# Properties predicted by machine learning for known or invented materials

[ML-r²SCAN] RaSnV2O8 (space group P-3): lateral contraction ratio ν = 0.150
[ML-r²SCAN] InLa2 (space group I4/mmm, No. 139): lateral contraction ratio ν = 0.278
[ML-r²SCAN] MoN2Ti (space group P4/mmm, No. 123): lateral contraction ratio ν = 0.307
[ML-r²SCAN+U] Mn2O5Sr2 (space group Cmmm, No. 65): lateral contraction ratio ν = 0.248